These calculated values have been blurred a little, so none is exact.

What does approximate DFT-HSE06 give for the binding energy E<sub>b</sub> for Fermi energy at the conduction band edge (isolated defects minus complex) of the C<sub>O</sub>–Zn<sub>In</sub> pair in bixbyite indium sesquioxide (Ia-3, cubic)? 1.43 eV.
Note on migration of the Co<sub>Ti</sub>–Va<sub>Ti</sub> pair in hexagonal titanium (Ti) (P6<sub>3</sub>/mmc, hexagonal, hcp) (remark: The search reached its limit of time before it had tried every likely hop, so a lower path is likelier than usual): formation energy ΔE<sub>f</sub> per vacancy with approximate DFT-r2SCAN is 2.04 eV.
Going by approximate DFT-HSE06, the binding energy E<sub>b</sub> for neutral defects (isolated defects minus complex) for Cl on Se's site next to a vacancy of W in 2H-WSe2 (P63/mmc) should be about 2.73 eV.
The ΔE<sub>c</sub> (second layer relative to the first layer) that approximate HSE06 with spin–orbit coupling assigns to an In<sub>0.1875</sub>Al<sub>0.625</sub>Ga<sub>0.1875</sub>As<sub>0.5</sub>P<sub>0.5</sub>/Ge heterostructure (substrate: Ge(110)) (remark: this method failed a lab check: barrier for electrons) is -0.1 eV.
Q: What is the approximate DFT-HSE06 migration energy barrier along the [0 0 1] direction for vanadium migration by the interstitial mechanism in HfO2 (Pca21, polar orthorhombic, charge +5)? A: 1.83 eV.
